Rough figures, taken from calculations and perturbed at random

{"formula": "monoclinic ZrO2", "sg": "P2_1/c, no. 14", "case": "complex of H at an interstitial site and O-site Cl (H_i–Cl_O)", "xc": "approximate HSE06 hybrid DFT", "binding energy (positive if they attract) (Cl_O(+1) + H_i(+1) → Cl_O–H_i(+2)) [eV]": -0.07}
{"formula": "α-SnO", "case": "complex of the Sn vacancy and Sn-site Na (V_Sn–Na_Sn)", "xc": "approximate HSE06 hybrid DFT", "binding energy (positive if they attract) (between neutral defects) [eV]": 0.33}
{"formula": "2H-MoS2", "case": "complex of Mo-site Ta and S-site P (Ta_Mo–P_S)", "xc": "approximate HSE06 hybrid DFT", "binding energy (positive if they attract) (P_S(-1) + Ta_Mo(-1) + 2 h⁺ → P_S–Ta_Mo(0)) [eV]": 0.21}
{"formula": "β-Ga2O3", "sg": "C2/m, no. 12", "case": "complex of Ga-site Li and Ga-site Al (Li_Ga–Al_Ga)", "xc": "approximate HSE06 hybrid DFT", "binding energy (positive if they attract) (between neutral defects) [eV]": 0.07}
{"formula": "cubic BAs", "sg": "F-43m", "case": "As on B's site next to a vacancy of B", "xc": "approximate HSE06 hybrid DFT", "binding energy (positive if they attract) (As_B(+2) + v_B(-1) → As_B–v_B(+1)) [eV]": 1.37}
{"formula": "zinc blende CdTe", "sg": "F-43m, no. 216", "case": "tellurium divacancy (V_Te–V_Te)", "xc": "approximate HSE06 hybrid DFT", "binding energy (positive if they attract) (v_Te(0) + v_Te(+2) → v_Te–v_Te(+2)) [eV]": 0.43}
{"formula": "4H-SiC", "case": "complex of C-site N and a C antisite on the Si site (N_C–C_Si)", "xc": "approximate HSE06 hybrid DFT", "binding energy (positive if they attract) (C_Si(0) + N_C(+1) → C_Si–N_C(+1)) [eV]": 0.21}
{"formula": "3C-GaP", "case": "complex of H at an interstitial site and P-site S (H_i–S_P)", "xc": "approximate HSE06 hybrid DFT", "binding energy (positive if they attract) (S_P(+1) + H_i(+1) → S_P–H_i(+2)) [eV]": -0.45}
{"formula": "α-Al2O3", "case": "complex of O-site Cl and Al-site Ca (Cl_O–Ca_Al)", "xc": "approximate HSE06 hybrid DFT", "binding energy (positive if they attract) (between neutral defects) [eV]": 8.09}
{"formula": "cubic ZnSe", "case": "complex of Se-site N and Zn-site In (N_Se–In_Zn)", "xc": "approximate HSE06 hybrid DFT", "binding energy (positive if they attract) (between neutral defects) [eV]": 2.97}
{"formula": "bixbyite In2O3", "sg": "Ia-3, no. 206", "case": "complex of the O vacancy and O-site C (V_O–C_O)", "xc": "approximate HSE06 hybrid DFT", "remark": "C_O–v_O(+8) may not be converged; the host may rearrange around C_O–v_O(+8); C_O(+6) may not be converged", "binding energy (positive if they attract) (C_O(+6) + v_O(+2) → C_O–v_O(+8)) [eV]": -2.36}
{"formula": "quartz (SiO2)", "sg": "P3_221, no. 154", "case": "complex of O-site C and O-site C (C_O–C_O)", "xc": "approximate HSE06 hybrid DFT", "remark": "the host may rearrange around C_O–C_O(+2)", "binding energy (positive if they attract) (Fermi level at the valence band's top) [eV]": 0.77}
{"formula": "bixbyite Y2O3", "case": "complex of the O vacancy and Y-site Hf (V_O–Hf_Y)", "xc": "approximate HSE06 hybrid DFT", "binding energy (positive if they attract) (Hf_Y(+1) + v_O(+1) → Hf_Y–v_O(+2)) [eV]": -0.1}
{"formula": "MgO", "sg": "Fm-3m", "case": "B on Mg's site next to Ti on Mg's site", "xc": "approximate HSE06 hybrid DFT", "remark": "B_Mg–Ti_Mg(-2) has rearranged away from the named sites; the host may rearrange around B_Mg–Ti_Mg(-2); some electrons of B_Mg–Ti_Mg(-2) may be the host's own; B_Mg–Ti_Mg can rearrange into a lower defect; some electrons of B_Mg(-2) may be the host's own", "binding energy (positive if they attract) (B_Mg(-2) + Ti_Mg(0) → B_Mg–Ti_Mg(-2)) [eV]": 0.79}
{"formula": "monoclinic HfO2", "sg": "P21/c", "case": "C on O's site next to Lu on Hf's site", "xc": "approximate HSE06 hybrid DFT", "binding energy (positive if they attract) (C_O(-2) + Lu_Hf(-1) → C_O–Lu_Hf(-3)) [eV]": -0.92}
{"formula": "2H-WSe2", "sg": "P63/mmc", "case": "Cl on Se's site next to O on Se's site", "xc": "approximate HSE06 hybrid DFT", "binding energy (positive if they attract) (Cl_Se(0) + O_Se(0) → Cl_Se–O_Se(0)) [eV]": 0.42}
{"formula": "wurtzite GaN", "case": "complex of Ga-site Zn and Ga-site B (Zn_Ga–B_Ga)", "xc": "approximate HSE06 hybrid DFT", "binding energy (positive if they attract) (B_Ga(0) + Zn_Ga(-1) → B_Ga–Zn_Ga(-1)) [eV]": 0.5}
{"formula": "calcium fluoride CaF2", "sg": "Fm-3m, no. 225", "case": "complex of a F self-interstitial and a F self-interstitial (F_i–F_i)", "xc": "approximate HSE06 hybrid DFT", "remark": "the host may rearrange around F_i(+1)", "binding energy (positive if they attract) (Fermi level at the host's own trapped hole's level) [eV]": 0.45}
{"formula": "HfZrO4", "sg": "Pc", "case": "La on Zr's site next to Y on Zr's site, an ordered alloy", "xc": "approximate HSE06 hybrid DFT", "remark": "the host may rearrange around La_Zr–Y_Zr(+2); the host may rearrange around La_Zr(+2)", "binding energy (positive if they attract) (La_Zr(+2) + Y_Zr(0) → La_Zr–Y_Zr(+2)) [eV]": 1.28}
{"formula": "Cu2O", "sg": "Pn-3m", "case": "Na on Cu's site next to Zn on Cu's site", "xc": "approximate HSE06 hybrid DFT", "binding energy (positive if they attract) (Na_Cu(0) + Zn_Cu(+1) → Na_Cu–Zn_Cu(+1)) [eV]": 0.18}
{"formula": "zinc blende SiGe", "case": "complex of O at an interstitial site and O at an interstitial site (O_i–O_i), ordered alloy", "xc": "approximate HSE06 hybrid DFT", "binding energy (positive if they attract) (Fermi level at mid-gap) [eV]": 0.56}
{"formula": "wurtzite ZnO", "sg": "P6_3mc, no. 186", "case": "complex of a Zn self-interstitial and Zn-site Cu (Zn_i–Cu_Zn)", "xc": "approximate HSE06 hybrid DFT", "binding energy (positive if they attract) (Fermi level at the conduction band's bottom) [eV]": 2.91}
{"formula": "diamond cubic Si", "case": "complex of Ni at an interstitial site and a substitutional S dopant (Ni_i–S_Si)", "xc": "approximate HSE06 hybrid DFT", "binding energy (positive if they attract) (S_Si(0) + Ni_i(0) → S_Si–Ni_i(0)) [eV]": 0.7}
{"formula": "zinc-blende InP", "sg": "F-43m", "case": "O on P's site next to Sn on In's site", "xc": "approximate HSE06 hybrid DFT", "binding energy (positive if they attract) (O_P(0) + Sn_In(+1) + e⁻ → O_P–Sn_In(0)) [eV]": 0.93}
{"formula": "rutile SnO2", "sg": "P4_2/mnm, no. 136", "case": "complex of the O vacancy and Sn-site Al (V_O–Al_Sn)", "xc": "approximate HSE06 hybrid DFT", "binding energy (positive if they attract) (Fermi level at the valence band's top) [eV]": 0.54}
{"formula": "tetragonal SrTiO3", "case": "complex of Sr-site Na and Ti-site Mg (Na_Sr–Mg_Ti)", "xc": "approximate HSE06 hybrid DFT", "remark": "sensitive to the host's soft mode; the perfect host can distort, which the reference lacks", "binding energy (positive if they attract) (Fermi level at the conduction band's bottom) [eV]": 0.05}
{"formula": "hexagonal La2O3", "sg": "P-3m1, no. 164", "case": "complex of the La vacancy and La-site Si (V_La–Si_La)", "xc": "approximate HSE06 hybrid DFT", "remark": "the host may rearrange around Si_La–v_La(0); Si_La–v_La can rearrange into a lower defect; the host may rearrange around v_La(0)", "binding energy (positive if they attract) (between neutral defects) [eV]": 4.39}
{"formula": "wurtzite BeO", "case": "complex of the O vacancy and Be-site B (V_O–B_Be)", "xc": "approximate HSE06 hybrid DFT", "remark": "B_Be–v_O can rearrange into a lower defect", "binding energy (positive if they attract) (between neutral defects) [eV]": 1.17}
{"formula": "2H-AlN", "case": "complex of Al-site Si and N-site O (Si_Al–O_N)", "xc": "approximate HSE06 hybrid DFT", "binding energy (positive if they attract) (between neutral defects) [eV]": 1.85}
{"formula": "diamond-cubic Ge", "case": "complex of Li at an interstitial site and a substitutional Al dopant (Li_i–Al_Ge)", "xc": "approximate HSE06 hybrid DFT", "binding energy (positive if they attract) (Fermi level at the conduction band's bottom) [eV]": -0.02}
{"formula": "cubic Sc2O3", "case": "complex of Sc-site Mg and O-site F (Mg_Sc–F_O)", "xc": "approximate HSE06 hybrid DFT", "binding energy (positive if they attract) (F_O(+1) + Mg_Sc(0) → F_O–Mg_Sc(+1)) [eV]": -0.2}
{"formula": "C", "sg": "Fd-3m", "case": "Si on C's site next to interstitial H", "xc": "approximate HSE06 hybrid DFT", "remark": "Si_C–H_i(0) is lower with its parts further apart", "binding energy (positive if they attract) (Si_C(0) + H_i(0) → Si_C–H_i(0)) [eV]": -0.4}